Surrogate-model predictions

polar orthorhombic HfO2 (Pca21), complex of a Li atom occupying a Hf site and an extra, interstitial Be atom
functional: surrogate HSE06
defect-pair binding energy for Li_Hf(-1) + Be_i(+2) → Li_Hf–Be_i(+1): 1.54 eV